trigonal Rb3TiSiP4Se11(02-21) slab in #156 by an ML model of the study of adsorption in HSE06+D4 (starting from r2SCAN's structures) -> ΔE_ads of Cl (HSE06-D4) -1.0 eV
monoclinic SrAl3Ge2(001) slab in #10 by ML-DFT (r2SCAN) -> ΔE_H* (r2SCAN) -0.3 eV
hexagonal La2Be2GaGe(10-10) slab in #186 by ML-RPBE -> adsorption energy of atomic oxygen at the GGA-RPBE level -2.5 eV
orthorhombic YThCo2(100) slab in #47 by ML-DFT (r2SCAN) -> ΔE_O* (r2SCAN) -2.8 eV
cubic La3Ag3Bi4(211) slab in #220 by an ML model of the study of adsorption in HSE06 (starting from r2SCAN+rVV10's structures) -> HSE06 adsorption energy of H -0.2 eV
NbBe8Sn7As16 in I-4, (100) surface by ML-RPBE -> adsorption energy of atomic hydrogen at the GGA-RPBE level -0.2 eV
Ba3AlN3 in C2/m, (001) surface by an ML model of the study of adsorption in HSE06+D4 (starting from r2SCAN's structures) -> adsorption energy E_ads of OH calculated using HSE06 with the D4 dispersion correction -1.1 eV
orthorhombic W3GaAl2(110) slab in #47 by an ML model of the study of adsorption in HSE06+D4 (starting from r2SCAN's structures) -> ΔE_ads of H (HSE06-D4) -0.9 eV
rhombohedral ThMo6S8(10-17) slab in #148 by ML-RPBE -> adsorption energy of atomic hydrogen at the GGA-RPBE level 0.2 eV
Ir13Ni3 in Amm2, (111) surface by ML-RPBE -> RPBE E_ad(OOH) 3.4 eV
orthorhombic SrLa6BeNi2N7(132) slab in #65 by an ML model of the study of adsorption in HSE06 (starting from r2SCAN+rVV10's structures) -> HSE06 adsorption energy of H -0.9 eV
La4Bi2N in I4/mmm, (105) surface by ML-BEEF-vdW, on RPBE's structures -> CO adsorption energy (BEEF-vdW) -2.1 eV
tetragonal FeIrPd2(103) slab in #123 by an ML model of the study of adsorption in HSE06+D4 (starting from r2SCAN's structures) -> adsorption energy E_ads of CO calculated using HSE06 with the D4 dispersion correction -2.4 eV
Sr3IrN3 in P63/m, (0001) surface by ML-DFT (r2SCAN) -> ΔE_H* (r2SCAN) -0.9 eV
orthorhombic La6Zn3Ni15N10(010) slab in #47 by ML-RPBE -> adsorption energy of atomic hydrogen at the GGA-RPBE level -0.6 eV
orthorhombic SrAl2Te2Se2(011) slab in #66 by an ML model of the study of adsorption in HSE06+D4 (starting from r2SCAN+rVV10's structures) -> ΔE_ads of S (HSE06-D4) -0.2 eV